Properties predicted by machine learning (not calculations)

At the ML-r2SCAN meta-GGA level, CaRhZn2 [Cmcm] shows an interband part of Im ε(ω) at a photon energy of 1.25 eV of 27.2.
According to ML-r2SCAN meta-GGA, La$_2$GaAl$_2$ [P4/mbm, tetragonal] has an interband part of Im ε(ω) at a photon energy of 1.25 eV of 36.1.
At the ML-r2SCAN meta-GGA level, LaFe$_2$GaSi [I4mm, tetragonal] shows an interband part of Im ε(ω) at a photon energy of 1.25 eV of 26.9.
According to ML-r2SCAN meta-GGA, LaNi$_9$Si$_4$ [I4/mcm, tetragonal] has an interband part of Im ε(ω) at a photon energy of 1.25 eV of 28.0.
At the ML-r2SCAN meta-GGA level, Zr$_6$C$_4$Ga [C2/m, monoclinic] shows an interband part of Im ε(ω) at a photon energy of 1.25 eV of 21.2.
At the ML-r2SCAN+rVV10 level, ThPTe [P4/nmm, tetragonal] shows an interband part of Im ε(ω) at a photon energy of 1.25 eV of 2.99.
At the ML-r2SCAN meta-GGA level, Sc2Pd4CuSn [R-3m] shows an interband part of Im ε(ω) at a photon energy of 1.25 eV of 17.0.
According to ML-r2SCAN meta-GGA, VGa$_2$Pt$_9$ [P4/mmm, tetragonal] has an interband part of Im ε(ω) at a photon energy of 1.25 eV of 39.9.
According to ML-r2SCAN meta-GGA, Sr$_2$Ni$_9$Ge$_3$Pd$_5$ [P-4m2, tetragonal] has an interband part of Im ε(ω) at a photon energy of 1.25 eV of 32.1.
At the ML-r2SCAN meta-GGA level, ZrSc$_2$HfP$_4$ [P2/m, monoclinic] shows an interband part of Im ε(ω) at a photon energy of 1.25 eV of 6.6.
According to ML-r2SCAN meta-GGA, NbPd2Li [I-4m2] has an interband part of Im ε(ω) at a photon energy of 1.25 eV of 28.2.
At the ML-r2SCAN meta-GGA level, CaGe$_2$ (calcium digermanide) [R-3m, rhombohedral] shows an interband part of Im ε(ω) at a photon energy of 1.25 eV of 3.77.
According to ML-r2SCAN meta-GGA, Hf$_3$Sc$_2$Sn$_3$ [P-62m, hexagonal] has an interband part of Im ε(ω) at a photon energy of 1.25 eV of 25.3.
At the ML-r2SCAN meta-GGA level, La$_4$Mg$_3$Ir$_2$ [P2/m, monoclinic] shows an interband part of Im ε(ω) at a photon energy of 1.25 eV of 26.9.
At the ML-r2SCAN meta-GGA level, Zr$_2$Pd$_2$Sn$_2$InAl [P-4m2, tetragonal] shows an interband part of Im ε(ω) at a photon energy of 1.25 eV of 21.5.
At the ML-r2SCAN meta-GGA level, Mg$_2$ZrSn$_6$Ir [Cmmm, orthorhombic] shows an interband part of Im ε(ω) at a photon energy of 1.25 eV of 37.0.
According to ML-r2SCAN meta-GGA, In6CN3 [P4/mmm] has an interband part of Im ε(ω) at a photon energy of 1.25 eV of 8.9.
According to ML-r2SCAN meta-GGA, Zr$_2$V$_2$Ir [Immm, orthorhombic] has an interband part of Im ε(ω) at a photon energy of 1.25 eV of 39.6.
At the ML-r2SCAN meta-GGA level, SrLi$_2$Ca$_8$Al$_4$ [C2/m, monoclinic] shows an interband part of Im ε(ω) at a photon energy of 1.25 eV of 23.6.
According to ML-r2SCAN meta-GGA, La$_2$Rh$_5$YB$_2$ [P4/mbm, tetragonal] has an interband part of Im ε(ω) at a photon energy of 1.25 eV of 23.1.
At the ML-r2SCAN meta-GGA level, ScHfSbPd [F-43m, cubic] shows an interband part of Im ε(ω) at a photon energy of 1.25 eV of 21.0.
At the ML-r2SCAN meta-GGA level, Sr$_3$Cu$_4$Ag$_2$ [C2/m, monoclinic] shows an interband part of Im ε(ω) at a photon energy of 1.25 eV of 13.5.
At the ML-r2SCAN+rVV10 level, GaZr$_2$Se$_4$ [C2/m, monoclinic] shows an interband part of Im ε(ω) at a photon energy of 1.25 eV of 4.44.
At the ML-r2SCAN meta-GGA level, Co$_4$Ni$_9$As$_6$P$_4$Au$_3$ [I4/mmm, tetragonal] shows an interband part of Im ε(ω) at a photon energy of 1.25 eV of 29.1.
According to ML-r2SCAN meta-GGA, DyTiGe [I4/mmm, tetragonal] has an interband part of Im ε(ω) at a photon energy of 1.25 eV of 17.1.
According to ML-r2SCAN meta-GGA, Ca$_2$RuGa$_6$ [P-3m1, trigonal] has an interband part of Im ε(ω) at a photon energy of 1.25 eV of 43.4.
According to ML-r2SCAN+rVV10, Ti$_2$RhTe$_6$ [C2/m, monoclinic] has an interband part of Im ε(ω) at a photon energy of 1.25 eV of 15.2.
According to ML-r2SCAN meta-GGA, Nb$_8$AsS [P4mm, tetragonal] has an interband part of Im ε(ω) at a photon energy of 1.25 eV of 43.6.
At the ML-r2SCAN+rVV10 level, Ba$_{10}$Ag$_4$O$_3$ [I4/mmm, tetragonal] shows an interband part of Im ε(ω) at a photon energy of 1.25 eV of 10.2.
According to ML-r2SCAN meta-GGA, Pd$_6$BeSb$_2$ [P-62m, hexagonal] has an interband part of Im ε(ω) at a photon energy of 1.25 eV of 25.0.
According to ML-r2SCAN+rVV10, LaHgSb$_2$ [P-6m2, hexagonal] has an interband part of Im ε(ω) at a photon energy of 1.25 eV of 17.4.
At the ML-r2SCAN meta-GGA level, Mg$_2$Co$_3$ [C2/m, monoclinic] shows an interband part of Im ε(ω) at a photon energy of 1.25 eV of 26.0.